Estimates, from a fitted model

For each compound: ML-estimated shear modulus μ [GPa]; ML-estimated formation enthalpy [eV/atom]; ML-estimated bulk modulus K [GPa]
BaAsO₃ | 28.7 -2.41 58